Calculated results with some random noise added

* diamond cubic elemental silicon [Fd$\bar{3}$m, no. 227], C$_{Si}$-As$_{Si}$ complex: approximate HSE06 acceptor ionization energy (0/-) 0.61 eV
* 4H-carborundum, v$_{Si}$-v$_{C}$ complex: approximate HSE06 (remark: v_Si can rearrange into a lower defect) E$_{bind}$ ((v$_{C}$–v$_{Si}$)′′′ formed from v$_{C}^{×}$ + v$_{Si}$′′′, positive = bound) 3.07 eV
* wurtzite AlN [P63mc], Ge on Al's site next to a vacancy of N: approximate HSE06 (remark: Ge_Al–v_N(-4) may not be converged; a lower state of Ge_Al–v_N(-3) may be missing) transition level (3-/4-) below E$_{c}$ 0.21 eV
* sinoite (disilicon dinitride oxide), F$_{O}$-Al$_{Si}$ complex: approximate HSE06 E$_{bind}$ (E$_{F}$ = E$_{v}$ + E$_{g}$/2, positive = bound) 1.63 eV
* beta-Ga2O3 [C2/m], Ge on Ga's site next to Sn on Ga's site: approximate HSE06 E$_{bind}$ (neutral defects, positive = bound) -0.48 eV
* ordered Hf$_{0.5}$Zr$_{0.5}$O$_{2}$ [Pc, no. 7], Y$_{Hf}$-C$_{O}$ complex, compositionally ordered alloy: approximate HSE06 double acceptor level (-/2-) above E$_{v}$ 3.01 eV
* zinc-blende gallium monoarsenide, Cu$_{Ga}$-As$_{Ga}$ complex: approximate HSE06 (remark: at or just beyond a band edge in HSE06) double acceptor level (-/2-) below E$_{c}$ 0.08 eV
* α-quartz germanium(IV) oxide [P3$_{1}$21, no. 152], Y$_{Ge}$-N$_{O}$ complex: approximate HSE06 (remark: N_O–Y_Ge can rearrange into a lower defect; the host may rearrange around N_O–Y_Ge(+2); the host may rearrange around N_O(+2); Y_Ge can rearrange into a lower defect) E$_{bind}$ ((N$_{O}$–Y$_{Ge}$)$^{••}$ formed from N$_{O}^{••}$ + Y$_{Ge}^{×}$, positive = bound) 3.83 eV
* α-aluminum(III) oxide [R$\bar{3}$c, no. 167], v$_{Al}$-F$_{O}$ complex: approximate HSE06 double acceptor level (-/2-) above E$_{v}$ 1.48 eV
* alpha-quartz SiO2 [P3221], Hf on Si's site next to interstitial O: approximate HSE06 double acceptor level (-/2-) above E$_{v}$ 4.31 eV
* HfO2 [Pca21], Si on Hf's site next to Ti on Hf's site: approximate HSE06 E$_{bind}$ ((Si$_{Hf}$–Ti$_{Hf}$)′ formed from Si$_{Hf}^{×}$ + Ti$_{Hf}$′, positive = bound) 0.14 eV
* bixbyite In2O3 [Ia-3], Ge on In's site next to N on O's site: approximate HSE06 (remark: the host may rearrange around Ge_In–N_O(+5); Ge_In–N_O(+5) may not be converged; N_O(+5) may not be converged) E$_{bind}$ (Fermi level at the host's own trapped hole's level, positive = bound) -0.95 eV
* wurtzite zinc monoxide [P6$_{3}$mc, no. 186], S$_{O}$ defect: approximate HSE06 (remark: the host may rearrange around S_O(+2)) transition level (2+/0) above E$_{v}$ -0.33 eV
* diamond-cubic carbon, diffusion of interstitial B, q=-1, unpaired electrons: 2: approximate r2SCAN migration barrier for 3D diffusion 4.07 eV
* h-BN [P63/mmc], B on N's site next to B on N's site: approximate HSE06 E$_{bind}$ (neutral defects, positive = bound) 2.89 eV
* wurtzite gallium mononitride, H$_{i}$-Si$_{Ga}$ complex: approximate HSE06 transition level (2+/0) above E$_{v}$ 1.79 eV